According to ML-r2SCAN+rVV10, monolayer Sb2Te3 on NbSe2 has a work of separation without relaxation of 0.31 J/m^2.

At the ML-r2SCAN+rVV10 with HSE06 band edges level, a Sc dopant on a Cd site (ScCd) in RbCdCl3 [Pnma, no. 62] (in the growth that favours it most) (remark: further charges may be stable) shows a defect formation energy E^f for a mid-gap Fermi level of -0.56 eV.